These calculated values have been blurred a little, so none is exact.

The value we adopt for the approximate DFT (r2SCAN) 3D migration barrier of interstitial Sn diffusion in fluorite-type CaF$_2$ (net charge 0) (remark: r2SCAN's barrier changed by -0.34 eV from the smaller supercell to the larger, so it may not be converged in the cell's size) is about 0.89 eV.
Result for a Fm-3m Ba$_2$MgWO$_6$(100)/P4/nmm CaHBr(001) stack, approximate r2SCAN+rVV10 with HSE06 band edges level, conduction-band offset (Ba$_2$MgWO$_6$ minus CaHBr): -0.09 eV.
We consider a Sr substitutional on Hf neighboring interstitial H in monoclinic HfO$_2$ (remark: the host may rearrange around Sr_Hf–H_i(+1)), for which the approximate PBE0 transition level (+/-) above E$_v$ is 0.75 eV.
We consider Pt(001) on BaO-ended BaTiO3(001) (cubic perovskite structure) (remark: the interface didn't stay intact), for which the approximate r2SCAN+rVV10 with HSE06 band edges Schottky barrier height for electrons is 1.79 eV.
The value we adopt for the approximate DFT (r2SCAN) 3D migration barrier of interstitial Na diffusion in InP (singly positive) is about 0.89 eV.
Within the approximate hybrid DFT (HSE06) approximation, the complex binding energy (neutral defects, > 0 is attractive) for a S substitutional on N neighboring the N self-interstitial in AlN takes the value about 3.60 eV.
For the complex binding energy (Fermi level in the middle of the gap, > 0 is attractive) of a Sr substitutional on La neighboring a Sr substitutional on La in A-type La$_2$O$_3$, approximate hybrid DFT (HSE06) yields 0.09 eV.
Approximate hybrid DFT (HSE06) complex binding energy (neutral defects, > 0 is attractive) for a Ca substitutional on Al neighboring a F substitutional on O in α-Al$_2$O$_3$ (R-3c): 8.3 eV.
In approximate r2SCAN+rVV10 with HSE06 band edges, the valence-band offset (Bi$_2$O$_2$Se minus BaAl$_2$Te$_4$) associated with an I4/mmm Bi$_2$O$_2$Se(112)/P4/nbm BaAl$_2$Te$_4$(100) stack is 0.31 eV.
The approximate r2SCAN (VASP, relaxed, force limit: 0.05, spin orbit: False) prediction for the n-SBH change of a-Zr$_{0.50}$Si$_{0.50}$/Si contact sample 2 with interstitial Sb in the film (site 2, neighbors: 4 Zr, 5 Si) is about -0.2 eV.
For the complex binding energy (neutral defects, > 0 is attractive) for a Be substitutional on Ga neighboring a Zr substitutional on Ga in monoclinic Ga$_2$O$_3$, the approximate hybrid DFT (HSE06) value is about 3.4 eV.
As for F-43m ZnS(100) on Cmc21 K2Se3(010), the conduction-band offset (ZnS minus K$_2$Se$_3$) with approximate r2SCAN+rVV10 with HSE06 band edges comes out at 1.53 eV.
In approximate r2SCAN+rVV10 with HSE06 band edges, the Schottky barrier height for electrons associated with Pm-3m ScPt$_3$(100) deposited on I4/mmm Ca$_4$As$_2$O(001) (remark: this method failed a lab check: a barrier's change between two metals on one substrate) is about 0.16 eV.
Note that the approximate DFT (r2SCAN) formation energy of a vacancy for diffusion of Au-site Nb via Au vacancies in Au is about 0.25 eV.
Checked the approximate hybrid DFT (HSE06) donor level (+/0) below E$_c$ for Al on Ga's site next to Be on Ga's site in β-Ga2O3 (C2/m) and got 3.48 eV.
In the approximate PBE0 description of F on O's site next to a vacancy of Sc in cubic Sc2O3 (Ia-3) (remark: at or just beyond a band edge in HSE06), the transition level (2-/4-) above E$_v$ is about 5.8 eV.
The segregation energy relative to bulk germanium for the Li interstitial at the interface between Ge and the Si(110) substrate (1.59×10¹⁴ per cm²), according to approximate DFT (r2SCAN), is 0.0 eV.
